Learned estimates of DFT results (not calculations)

With ML-r²SCAN with HSE06 band edges, we obtain for the Hgᵢ defect in cubic MgHg₃S₄ (P-43m) (remark: further charges may be stable) a transition level above valence band (0/-1) of 1.71 eV.